In place of calculations or measurements, all entries below give a machine-learned model's estimate of what the named method would yield. Some random noise has been added.

Question: For the (V_O–Mo_Ti) defect complex in rutile TiO₂ (#136), what is the complex binding energy for neutral pair from neutral constituents (> 0 is attractive) in ML-estimated HSE06? Answer: 0.88 eV.
Turning to an As<sub>O</sub>-Sb<sub>O</sub> pair in bixbyite In<sub>2</sub>O<sub>3</sub>, the ML-estimated HSE06 binding energy (positive if they attract) (between neutral defects) amounts to 0.07 eV.
Property: binding energy (positive if they attract) (between neutral defects); system: a C–Ca defect pair (C_i–Ca_Zn) in B4 zinc(II) oxide; ML-estimated HSE06 value: 0.4 eV.
The value we adopt for the ML-estimated HSE06 binding energy E_b (neutral pair from neutral constituents, energy released on pairing) of a nearest-neighbor Sc(N)–Co(Si) pair in sinoite (N2OSi2) is 5.1 eV.
Note on the Mo_Ti–V_O complex in tetragonal strontium titanate: association energy (neutral defects, isolated defects minus complex) with ML-estimated HSE06 is 1.6 eV.
The E_bind (positive if bound) for neutral pair from neutral constituents that ML-estimated HSE06 assigns to V_O-Pt_i in hafnon (hafnium silicate) is 5.40 eV.
